Machine-learning estimates, not calculations

{"formula": "tetragonal Mo3B2(100)/cubic TiN(100) stack", "xc": "ML-r²SCAN+rVV10", "work of separation [J/m2]": 3.58}